Estimates for ideal, clean interfaces

According to estimated r2SCAN+rVV10, Pm3̄m HoMg(100) covered by P4/nmm Ta₂Se(001) has a W_sep of 1.63 J m-2.